Estimates from a network trained on simulations for possibly hypothetical materials (not first-principles results).

With ML-DFT-r2SCAN, we obtain for Au2Ra5O12 (space group C2/m) a hole effective mass of 6.6 m_e.
Calculations on Cd3TeSe2 (space group P3m1) with ML-r²SCAN+rVV10 yield a hole effective mass of 0.66 m_e.
With ML-r²SCAN+U+rVV10, we obtain for Fe5MgCs3Cl17 (space group P-1) a hole effective mass of 35 m_e.
With ML-DFT-r2SCAN, we obtain for LuSrGe4N7 (space group P6_3mc) a hole effective mass of 2.14 m_e.
Calculations on VK2FrO4 (space group I-42m) with ML-r²SCAN+U yield a hole effective mass of 5.8 m_e.
With ML-r²SCAN+rVV10, we obtain for Ir7Ba7K2Cs7Se22 (space group C2/c) a hole effective mass of 6.6 m_e.
With ML-HSE06 with spin-orbit coupling where it matters, averaged at 300 K, we obtain for In2Zn4As3I5 (space group Amm2) an average hole effective mass (HSE06) of 0.42 m_e.
Calculations on ZnCd2K3F9 (space group Cc) with ML-DFT-r2SCAN yield a hole effective mass of 1.59 m_e.
Calculations on LiCd2InS4 (space group P1) with ML-DFT-r2SCAN yield a hole effective mass of 1.10 m_e.
With ML-r²SCAN+rVV10, we obtain for C7H4CuNS2 (space group I-4) a hole effective mass of 5.0 m_e.
Calculations on Na2Ac3MnInGeS10 (space group I-4) with ML-HSE06 with spin-orbit coupling where it matters, averaged at 300 K, over all directions yield an average hole effective mass (HSE06) of 4.4 m_e.
Calculations on BaB2Te4 (space group Cccm) with ML-r²SCAN+rVV10 yield a hole effective mass of 0.57 m_e.
Calculations on Ba3WO6 (space group Cmc21) with ML-DFT-r2SCAN yield a hole effective mass of 5.6 m_e.
Calculations on Nb2Hg2O7 (space group C2/c) with ML-DFT-r2SCAN yield a hole effective mass of 2.09 m_e.
With ML-DFT-r2SCAN, we obtain for Zn4Sr3BaP16O48 (space group C2/c) a hole effective mass of 17.5 m_e.
With ML-r²SCAN+rVV10, we obtain for MoNbAlO7 (space group P2/c) a hole effective mass of 3.6 m_e.